Estimates, from a fitted model

Meanwhile, the ML-estimated Debye temperature of P63mc CdLa4TeSe6 is 230 K.
Inset: NiC; ML-estimated elastic constant C12 = 170 gigapascals.
It is well established that the ML-estimated optical dielectric constant of Al0.12Ga0.38In0.5As (F-43m) is 10.6.
Near room temperature, the ML-estimated highest optical phonon frequency of ordered Mg0.5Cd0.5O (space group R-3m) is 515 cm⁻¹.
Datasheet — CoVLiO4
ML-estimated elastic modulus ........ 133 GPa
BeB2F8 [I41cd] sample notes — ML-estimated lattice constant c should be 9.10 Å.
What's the ML-estimated band gap of MgKN? It's 2.30 eV.
The reference value for the ML-estimated Debye temperature of SmRh2Ir is 254 kelvin.
Regarding KN3Si2, its ML-estimated static dielectric constant ε(0) is 10.
Thanks — so Rb3Cd3Hg2Br11 has an ML-estimated enthalpy of formation of -1.22 eV/atom, right?
Working with SrBiF5? Remember its ML-estimated elastic modulus E is 74 GPa.
In Ti2Zr3Ba8N12, ML-estimated direct bandgap is 1.50 eV.
Property summary for In12Ti: ML-estimated tensile modulus, 53 GPa.
Properties of Nd2Br3N
ML-estimated band gap: 3.7 eV
By comparison, the ML-estimated bandgap of Cs2SnBr0.12Cl5.88 is 4.5 eV.
The ML-estimated volume per atom of Nd3Se12P5 is close to 25.5 Å^3.